Surrogate-model predictions for possibly hypothetical materials

With ML-DFT (r2SCAN), we obtain for Co3Au on amorphous ZrO2 (remark: a learned potential made the glass) an unrelaxed Wad of 1.1 J/m^2.

Calculations on the a-SiO2/a-HfO2 heterostructure with a ternary oxide interlayer of 75 cation% Ta and 25 cation% Ba with ML-DFT (r2SCAN) (remark: a learned potential made the glass; this method failed a lab check; the HfO2 is largely crystalline) yield a change in threshold voltage of -0.55 V.

With ML-r2SCAN+rVV10 with HSE06 band edges, we obtain for Ag(111) on LaPO4(010) (monazite structure) a ΦBn of 3.6 eV.

With ML-r2SCAN+rVV10 with HSE06 band edges, we obtain for BiOF(001) on a Si(110) substrate, fit 2 an Ev(BiOF) - Ev(Si) of -3.3 eV.

With an ML model of a dielectric-dependent hybrid + spin-orbit coupling, we obtain for β-Al0.75Ga1.25O3/β-Al0.5In0.25Ga1.25O3 on β-Al0.25In0.25Ga1.5O3(010) (remark: this method failed a lab check) an Ev(β-Al0.75Ga1.25O3) - Ev(β-Al0.5In0.25Ga1.25O3) of -0.1 eV.

With ML-DFT (r2SCAN), we obtain for Ir8Mn (space group I4/mmm, tetragonal) a B0 of 333 GPa.

Calculations on CePu2P4 (space group Fd-3m) with ML-hybrid DFT (HSE06) yield an estimated VBM–CBM gap of 0.2 eV.

With ML-DFT (r2SCAN), we obtain for Cs6Ge2O7 (space group Pa-3, cubic) an effective mass of electrons of 0.4 m_0.

Calculations on CuNbNiRh (space group I-4m2, tetragonal) with ML-DFT (r2SCAN) yield a B0 of 225 GPa.

With ML-HSE06 with spin-orbit coupling where it matters, we obtain for Ga2GeTe (space group I-42d, tetragonal) (carriers: electrons) an effective mass of electrons of 0.07 m_0.

With ML-r2SCAN+rVV10, we obtain for Al2As4CdSn (space group I-42m, tetragonal) (temperature: 300) an isotropic average of the lattice thermal conductivity tensor at 300 K without isotopic disorder (phonon Boltzmann equation, r2SCAN meta-GGA) of 15 W m-1 K-1.

With ML-RPBE, we obtain for the (101) surface of Ta4Nb2Te3 (space group I4/mmm) an OH adsorption energy (RPBE) of -1.3 eV.